compound & space group & theory & estimated band gap E$_g$ [eV] \\
\hline
Al$_5$Ga$_5$P$_6$Se$_3$S$_3$ & R3 & ML-G0W0 with spin-orbit coupling & 3.03 \\
Ba2Cu4Ge3 & I4/m & ML-HSE06 & 0.00 \\
SrCaSc$_2$O$_5$ & P2$_1$ & ML-HSE06 & 4.93 \\
Cs4CdTe3 & P42/mnm & ML-HSE06 & 2.42 \\
CaMgBiI & P$\bar{3}$m1 & ML-HSE06 & 1.77 \\
InLaCo4O7 & Cc & ML-HSE06 & 2.33 \\
NaAlTi$_3$O$_8$ & Pc & ML-HSE06 & 4.48 \\
C$_{18}$H$_7$F$_5$ & C2/c & ML-HSE06+D3 & 3.00 \\